These calculated values have been blurred a little, so none is exact

polar orthorhombic HfO2, fluorine atom occupying an oxygen site next to a Ti_Hf substitution by approximate HSE06 → depth of the 0/-1 level below the CBM 0.72 eV